Machine-learning estimates for known or invented materials (not calculations):

| compound | space group | method | result |
|---|---|---|---|
| KLiTmF$_{5}$ (potassium lithium thulium fluoride) | P2$_{1}$/c | ML-HSE | electronic contribution to the dielectric constant 2.06 |
| Li$_{6}$Ag$_{4}$Ge$_{2}$In$_{7}$AsSe$_{4}$S$_{16}$ | I$\bar{4}$ | ML-r²SCAN | optical dielectric constant calculated with r2SCAN 6.24 |
| LiCuPaO$_{4}$ (lithium copper protactinium oxide) | P2$_{1}$ | ML-r2SCAN and HSE06 | electronic contribution to the dielectric constant 4.25 |
| SrCa$_{2}$O$_{3}$ (strontium calcium oxide) | I4/mmm | ML-HSE | electronic contribution to the dielectric constant 3.34 |
| Ba$_{3}$Se$_{2}$S$_{8}$ | P1 | ML-r2SCAN and r2SCAN+rVV10 | electronic contribution to the dielectric constant 5.56 |
| CrVMoO$_{7}$ (chromium vanadium molybdenum oxide) | P$\bar{1}$ | ML-HSE | electronic contribution to the dielectric constant 3.88 |
| BaF2 | I41/amd | ML-HSE | electronic contribution to the dielectric constant 2.17 |
| Cd$_{5}$TeSe$_{4}$ | I$\bar{4}$m2 | ML-r2SCAN and r2SCAN+rVV10 | electronic contribution to the dielectric constant 6.79 |
| PbMg2(HPS3)3 | Cm | ML-r2SCAN+U and HSE06 | electronic contribution to the dielectric constant 4.90 |
| C24H32CoN10O10 | P-1 | ML-r²SCAN | electronic contribution to the dielectric constant 2.86 |
| Sb2S3 | Pnma | ML-r2SCAN and r2SCAN+rVV10 | electronic contribution to the dielectric constant 11.1 |
| BaCrF$_{6}$ (barium chromium fluoride) | R$\bar{3}$ | ML-PBEsol+U | electronic contribution to the dielectric constant 2.86 |
| Na$_{4}$SnTe$_{4}$ (sodium tin telluride) | P4/nmm | ML-r2SCAN and r2SCAN+rVV10 | electronic contribution to the dielectric constant 5.62 |
| ZnZrO$_{3}$ (zinc zirconium oxide) | P2$_{1}$ | ML-HSE | electronic contribution to the dielectric constant 4.08 |
| Ba$_{3}$Sb$_{2}$Si$_{2}$S$_{4}$ | R$\bar{3}$m | ML-r2SCAN and r2SCAN+rVV10 | electronic contribution to the dielectric constant 7.21 |
| Zr$_{3}$Mn$_{6}$Te$_{2}$Se$_{3}$S$_{4}$ | C2/m | ML-HSE | electronic contribution to the dielectric constant 9.7 |
| SrTiSiO5 | C2/c | ML-r²SCAN | optical dielectric constant calculated with r2SCAN 4.14 |
| CaY2F8 | Cm | ML-HSE | electronic contribution to the dielectric constant 2.29 |
| Li$_{2}$PbGeO$_{4}$ | C2 | ML-r²SCAN | electronic contribution to the dielectric constant 3.95 |
| Y3Ag3SnS8 | R-3m | ML-HSE | electronic contribution to the dielectric constant 6.20 |
| Rb2CO3 | P21/c | ML-r²SCAN | electronic contribution to the dielectric constant 2.33 |
| GdAgGaNbO6 | F-43m | ML-r²SCAN | optical dielectric constant calculated with r2SCAN 5.41 |
| Mg$_{2}$ZnP$_{2}$ (magnesium zinc phosphide) | I$\bar{4}$2d | ML-r2SCAN and r2SCAN+rVV10 | electronic contribution to the dielectric constant 8.3 |
| Pb$_{4}$Sn$_{2}$TaAsO$_{13}$ | Pc | ML-r²SCAN | electronic contribution to the dielectric constant 5.61 |
| KN$_{7}$ (potassium nitride) | Pbcm | ML-r2SCAN and r2SCAN+rVV10 | electronic contribution to the dielectric constant 2.39 |
| GeTi$_{2}$O$_{6}$ | P3$_{2}$ | ML-r²SCAN | optical dielectric constant calculated with r2SCAN 4.98 |
| Sc3In2BO9 | Pm | ML-r²SCAN | optical dielectric constant calculated with r2SCAN 4.07 |
| C$_{9}$H$_{12}$N$_{2}$O$_{7}$S | P$\bar{1}$ | ML-HSE | electronic contribution to the dielectric constant 2.70 |
| CoHPO$_{3}$ | R$\bar{3}$ | ML-HSE06, on the structure from r2SCAN+U | electronic contribution to the dielectric constant 2.75 |
| BaAg$_{3}$MoO$_{3}$F$_{5}$ | Cc | ML-r²SCAN | electronic contribution to the dielectric constant 3.83 |
| RbIn3FeTe5 | P-1 | ML-HSE | electronic contribution to the dielectric constant 7.50 |
| Ca$_{4}$N$_{2}$S | Aem2 | ML-r²SCAN | electronic contribution to the dielectric constant 5.60 |